ML estimates for known or invented materials (not first-principles results)

P-31c Ti6O(0001) on Cmcm DyCl3(001) by ML-r2SCAN+rVV10 with HSE06 band edges (remark: this method failed a lab check; 4f levels left out) → electron barrier 0.5 eV
cubic YMg(110) on a trigonal Pd₃P₂S₈(0001) substrate by ML-r2SCAN+rVV10 with HSE06 band edges (remark: this method failed a lab check) → electron barrier 0.8 eV
hexagonal Co(101̄1) on a L-Mg₂NF(001) substrate by ML-r2SCAN+rVV10 with HSE06 band edges (remark: this method failed a lab check) → electron barrier 1.6 eV
413 MAX phase AlTi₄N₃(0001) on an orthorhombic CaSc₂O₄(001) substrate by ML-r2SCAN+rVV10 with HSE06 band edges (remark: this method failed a lab check) → electron barrier 0.8 eV
face-centered cubic Rh(111) on a zircon-type ThSiO₄(110) substrate by ML-r2SCAN+rVV10 with HSE06 band edges (remark: this method failed a lab check) → electron barrier 2.9 eV
P6322 Ni3N(0001) on I-43m Li3NbO4(100) by ML-r2SCAN+rVV10 with HSE06 band edges (remark: this method failed a lab check) → electron barrier 1.5 eV
hexagonal NbB₂(101̄1) on a rhombohedral NiCl₂(0001) substrate by ML-r2SCAN+rVV10 with HSE06 band edges (remark: this method failed a lab check) → electron barrier 1.0 eV
rutile-type RuO₂(100) on a hexagonal GaN(101̄0) substrate by ML-r2SCAN+rVV10 with HSE06 band edges (remark: this method failed a lab check) → electron barrier 1.9 eV
P6/mmm YSi2(10-11) on F-43m GaN(110) by ML-r2SCAN+rVV10 with HSE06 band edges (remark: this method failed a lab check) → electron barrier 0.7 eV
I41/amd Sn(100) on R3m GeTe(11-20) by ML-r2SCAN+rVV10 with HSE06 band edges (remark: this method failed a lab check) → electron barrier 0.6 eV
Fm-3m ThSe(100) on Immm Sr2PdO3(001) by ML-r2SCAN+rVV10 with HSE06 band edges (remark: this method failed a lab check) → electron barrier 0.5 eV
P63/mmc V2AlC(0001) on R-3m CaCN2(01-12) by ML-r2SCAN+rVV10 with HSE06 band edges (remark: this method failed a lab check) → electron barrier 1.6 eV
monoclinic Ir₄Si₅(001) on a cubic FeS₂(100) substrate by ML-r2SCAN+rVV10 with HSE06 band edges (remark: this method failed a lab check) → electron barrier 0.5 eV
P4/nmm ZrSiS(001) on P63mc AlN(10-10) by ML-r2SCAN+rVV10 with HSE06 band edges (remark: this method failed a lab check) → electron barrier 3.4 eV
P63/mmc MnSb(10-10) on R-3m NaErS2(10-14) by ML-r2SCAN+rVV10 with HSE06 band edges (remark: this method failed a lab check; 4f levels left out) → electron barrier 1.3 eV
orthorhombic CuTe(001) on a triclinic In₄Sn₃O₁₂(011̄) substrate by ML-r2SCAN+rVV10 with HSE06 band edges (remark: this method failed a lab check) → electron barrier 0.0 eV
tetragonal Mo₅Si₃(101) on a trigonal Te(101̄0) substrate by ML-r2SCAN+rVV10 with HSE06 band edges (remark: this method failed a lab check) → electron barrier 0.3 eV
cubic Fe(111) on a grossite CaAl₄O₇(110) substrate by ML-r2SCAN+rVV10 with HSE06 band edges (remark: this method failed a lab check) → electron barrier 1.8 eV
cubic TiN(100) on a cubic GaAs(100) substrate by ML-r2SCAN+rVV10 with HSE06 band edges (remark: this method failed a lab check) → electron barrier 0.7 eV
Pbam Y4C5(100) on I41/a SrWO4(101) by ML-r2SCAN+rVV10 with HSE06 band edges (remark: this method failed a lab check) → electron barrier 0.7 eV
cubic TaIr₃(100) on an orthorhombic Ca₂Ge(001) substrate by ML-r2SCAN+rVV10 with HSE06 band edges (remark: this method failed a lab check) → electron barrier 0.6 eV
I4/mmm VNi3(001) on Cmc21 Gd3GaO6(110) by ML-r2SCAN+rVV10 with HSE06 band edges (remark: this method failed a lab check; 4f levels left out) → electron barrier 1.7 eV
P63/mmc Co(0001) on Pmc21 AlGaN2(110) [wurtzite (10-10)], fit 2 by ML-r2SCAN+rVV10 with HSE06 band edges (remark: this method failed a lab check) → electron barrier 2.0 eV
hexagonal Hf(0001) on a low-BaSi₂O₅(100) substrate by ML-r2SCAN+rVV10 with HSE06 band edges (remark: this method failed a lab check) → electron barrier 1.2 eV
cubic ScAl₃(100) on a rhombohedral InGaZnO₄(112̄0) substrate by ML-r2SCAN+rVV10 with HSE06 band edges (remark: this method failed a lab check) → electron barrier -0.1 eV
L12-ordered CuAu₃(110) on an orthorhombic LaYO₃(001) substrate by ML-r2SCAN+rVV10 with HSE06 band edges (remark: this method failed a lab check) → electron barrier 3.9 eV
hexagonal TaSi₂(101̄0) on a matlockite-type BaHBr(001) substrate by ML-r2SCAN+rVV10 with HSE06 band edges (remark: this method failed a lab check) → electron barrier 1.3 eV
monoclinic Pt₆Si₅(001) on an orthorhombic Ca₂SnO₄(010) substrate by ML-r2SCAN+rVV10 with HSE06 band edges (remark: this method failed a lab check) → electron barrier 1.1 eV
Fm-3m Ag(110) on P-42m AgIn5Se8(001) by ML-r2SCAN+rVV10 with HSE06 band edges (remark: this method failed a lab check) → electron barrier -0.1 eV
Pm-3m ScPd3(110) on Pa-3 PtP2(100) by ML-r2SCAN+rVV10 with HSE06 band edges (remark: this method failed a lab check) → electron barrier 1.1 eV
3C-Ag(111) on an orthorhombic NdRhO₃(100) substrate by ML-r2SCAN+rVV10 with HSE06 band edges (remark: this method failed a lab check; 4f levels left out) → electron barrier 1.0 eV
hexagonal Sc₅Ge₃(0001) on a rhombohedral NaNO₃(112̄0) substrate by ML-r2SCAN+rVV10 with HSE06 band edges (remark: this method failed a lab check) → electron barrier 0.9 eV